# Predictions of a model fitted to DFT for possibly hypothetical materials (not first-principles results)

When Zn in Ni at 450 K is calculated with ML-r²SCAN, the free energy of segregation to grain boundaries is -0.18 eV.